Estimated by a model fitted to DFT

| crystal | symmetry | case | method | binding energy (energy released on pairing) for neutral defects [eV] |
|---|---|---|---|---|
| wurtzite gallium mononitride | #186 | calcium-tellurium pair (Ca_Ga–Te_N) | surrogate HSE06 | 3.29 |